These calculated values have been blurred a little, so none is exact

Crystal	Case	Method	Remark	Result
monoclinic ZrO2	substitutional gallium on the zirconium sublattice beside carbon at an oxygen site	approximate HSE06	the host may rearrange around C_O–Ga_Zr(+5); C_O–Ga_Zr(+5) may not be converged; C_O(+6) may not be converged	complex binding energy, C_O(+6) + Ga_Zr(-1) → C_O–Ga_Zr(+5) 2.2 eV
4H-SiC	O atom at an interstitial site beside P at a C site	approximate HSE06	-	binding energy of the pair in charge state -1 0.58 eV
monoclinic HfO2	Ba_Hf-Ca_Hf pair	approximate HSE06	-	binding energy at E_F = the conduction band's bottom -0.41 eV
bulk hexagonal BN	B on N's site next to B on N's site	approximate HSE06	B_N(+1) may not be converged	complex binding energy with E_F at the valence band's top 2.75 eV
diamond	carbon vacancy beside a Ge_C substitution	approximate HSE06	-	binding energy (positive if they attract) (Ge_C(0) + v_C(0) → Ge_C–v_C(0)) 5.57 eV